Neither calculated nor measured, every value below is a machine-learned model's estimate of what the named method would find. Some random noise has been added.

[surrogate HSE06] The capture energy (drop in energy on adding one neutral interstitial to the neutral cluster) for a single B interstitial held at a cluster of one Te substituted next to a vacancy in silicon is 5.96 eV.
For the F_i defect immediately neighbouring the Nb_i defect in Ge (Fd-3m), the surrogate HSE06 pair stabilization energy (energy saved by combining two neutral defects into a neutral complex) is 1.1 eV.
In this work, the binding energy of the added interstitial for the Zr_i defect bound to a complex of one vacancy and four B on adjoining lattice sites in silicon (remark: all defects neutral) at the surrogate HSE06 level is 4.2 eV.
Question: For a single Al atom replacing Ge adjacent to interstitial Pd in SiGe, ordered as zinc blende (the real alloy is random), what is the pair binding energy (energy of the isolated neutral defects minus that of the neutral pair) in surrogate HSE06? Answer: 1.2 eV.
System: the C4V cluster in Ge (Fd-3m) after capturing the C interstitial; functional: surrogate HSE06; interstitial trapping energy (energy before capture minus energy after, neutral charge states throughout): 3.8 eV.
Property: incremental interstitial binding energy; system: Cr at an interstitial site attached to the TeV cluster in silicon (remark: all defects neutral); surrogate HSE06 value: 2.8 eV.
[surrogate HSE06] The total vacancy-dopant binding energy for a vacant site bordered by one As and three Te in substitutional positions in germanium (remark: all defects neutral) is 8.3 eV.
Surrogate HSE06 predicts the stepwise interstitial binding energy for an extra Cl atom between lattice sites held at the dopant-decorated vacancy As3V in germanium (remark: all defects neutral) to be about 2.4 eV.
The interstitial-to-cluster binding energy that surrogate HSE06 assigns to the complex formed when Mo at an interstitial site joins a monovacancy with one Te substituted in its first shell in Ge (Fd-3m) (remark: all defects neutral) is 2.56 eV.
In the case of Na at a site normally held by Si as a nearest neighbour of the Cu_i defect in Si (Fd-3m) (remark: all defects neutral), the pairwise binding energy from surrogate HSE06 is 2.1 eV.
Property: neutral-pair binding energy (positive when the pair is more stable than its separate neutral parts); system: Ge occupying one Si site next to Cl substituting for Si in silicon; surrogate HSE06 value: about 0.27 eV.
Method: surrogate HSE06; property: capture energy (drop in energy on adding one neutral interstitial to the neutral cluster); structure: silicon containing interstitial Pd attached to a vacancy with one Al on neighbouring lattice sites; value: 3.5 eV.
